{"compound": "Nb3TlC", "space_group": "Pm-3m", "method": "ML-r2SCAN", "ε_2^inter(2 eV)": 23}
{"compound": "Pd5Au5Si2", "space_group": "C2/m", "method": "ML-r2SCAN", "ε_2^inter(2 eV)": 14}
{"compound": "tin telluride (Sn10Te3)", "space_group": "R-3m, No. 166", "method": "ML-r2SCAN+rVV10", "ε_2^inter(2 eV)": 36}
{"compound": "Ba2Fe3Ga intermetallic", "space_group": "R-3m, No. 166", "method": "ML-r2SCAN", "ε_2^inter(2 eV)": 15}
{"compound": "vanadium zinc carbide (V3Zn2C)", "space_group": "P4_132, No. 213", "method": "ML-r2SCAN", "ε_2^inter(2 eV)": 22}
{"compound": "lanthanum beryllium silicide (La4Be61Si6)", "space_group": "Pbam, No. 55", "method": "ML-r2SCAN", "ε_2^inter(2 eV)": 21}
{"compound": "Y3Pt2Zn4 intermetallic", "space_group": "C2/m, No. 12", "method": "ML-r2SCAN", "ε_2^inter(2 eV)": 10}
{"compound": "CaMn2Pt3", "space_group": "Pc", "method": "ML-r2SCAN", "ε_2^inter(2 eV)": 23}
{"compound": "Ti3Nb3TlBi", "space_group": "P21/m", "method": "ML-r2SCAN", "ε_2^inter(2 eV)": 25}
{"compound": "strontium arsenide (Sr4As)", "space_group": "Pm-3m, No. 221", "method": "ML-r2SCAN+rVV10", "ε_2^inter(2 eV)": 6.7}
{"compound": "Ta5Nb6V4 intermetallic", "space_group": "R-3, No. 148", "method": "ML-r2SCAN", "ε_2^inter(2 eV)": 23}
{"compound": "ScCo4YGa2", "space_group": "P4/mmm", "method": "ML-r2SCAN", "ε_2^inter(2 eV)": 22}